| Formula | Functional | Remark | ΔV_T [V] |
|---|---|---|---|
| amorphous SiO2/HfO2 stack with an oxide layer whose cations are 50% yttrium and 50% zirconium | ML-r²SCAN | a learned potential made the glass; this method failed a lab check; the HfO2 is largely crystalline | -0.23 |
| amorphous SiO2/HfO2 with an oxide layer of 50% Ac and 50% Tm | ML-r²SCAN | a learned potential made the glass; this method failed a lab check; the HfO2 is largely crystalline | -0.43 |
| amorphous SiO2/HfO2 stack with an oxide layer whose cations are 75% praseodymium and 25% phosphorus | ML-r²SCAN | a learned potential made the glass; this method failed a lab check; the HfO2 is largely crystalline | -0.52 |
| amorphous SiO2/HfO2 with an oxide layer of 75% Po and 25% Ti | ML-r²SCAN | a learned potential made the glass; this method failed a lab check; the HfO2 is largely crystalline | -0.83 |
| a-SiO2/a-HfO2 (oxide layer: 50% U + 50% Sn, 3.6×10¹⁴ cations/cm²) | ML-r²SCAN | a learned potential made the glass; this method failed a lab check; the HfO2 is largely crystalline | -0.14 |
| amorphous SiO2/HfO2 stack with an oxide layer whose cations are 50% tin and 50% tungsten | ML-r²SCAN | a learned potential made the glass; this method failed a lab check; the HfO2 is largely crystalline | -0.22 |
| amorphous SiO2/HfO2 stack with an oxide layer whose cations are 75% bismuth and 25% tungsten | ML-r²SCAN | a learned potential made the glass; this method failed a lab check; the HfO2 is largely crystalline | -0.59 |
| amorphous SiO2/HfO2 stack with an oxide layer whose cations are 75% titanium and 25% europium | ML-r²SCAN | a learned potential made the glass; this method failed a lab check; the HfO2 is largely crystalline | -0.14 |
| amorphous SiO2/HfO2 stack with an oxide layer whose cations are 50% cerium and 50% calcium | ML-r²SCAN | a learned potential made the glass; this method failed a lab check; the HfO2 is largely crystalline | -0.63 |
| amorphous SiO2/HfO2 interface modified by a layer of thulium oxide | ML-r²SCAN | a learned potential made the glass; this method failed a lab check; the HfO2 is largely crystalline | -0.24 |
| amorphous SiO2/HfO2 with an oxide layer of Al, at 3.6×10¹⁴ cations/cm² | ML-r²SCAN | a learned potential made the glass; this method failed a lab check; the HfO2 is largely crystalline | 0.20 |
| amorphous SiO2/HfO2 with an oxide layer of 50% Ac and 50% Zr | ML-r²SCAN | a learned potential made the glass; this method failed a lab check; the HfO2 is largely crystalline | -0.41 |
| amorphous SiO2/HfO2 with an oxide layer of 75% P and 25% Li | ML-r²SCAN | a learned potential made the glass; this method failed a lab check; the HfO2 is largely crystalline | -0.71 |
| amorphous SiO2/HfO2 stack with an oxide layer whose cations are 50% boron and 50% molybdenum | ML-r²SCAN | a learned potential made the glass; this method failed a lab check; the HfO2 is largely crystalline | -0.22 |
| amorphous SiO2/HfO2 stack with an oxide layer whose cations are 75% uranium and 25% zirconium | ML-r²SCAN | a learned potential made the glass; this method failed a lab check; the HfO2 is largely crystalline | -0.20 |
| amorphous SiO2/HfO2 stack with an oxide layer whose cations are 75% yttrium and 25% holmium | ML-r²SCAN | a learned potential made the glass; this method failed a lab check; the HfO2 is largely crystalline | -0.38 |